InP/Ge0.6875Si0.3125 on Si0.75Ge0.25(110) was studied in ML-HSE06 with spin–orbit coupling (remark: this method failed a lab check), where its hole barrier from the first layer into the second equals -0.43 eV.